# Properties predicted by machine learning for materials that may not exist (not simulated directly)

Formula, Method, Lattice contribution to the permittivity ε_latt
perovskite TlCrO3, ML-r²SCAN+U and HSE06, 16.6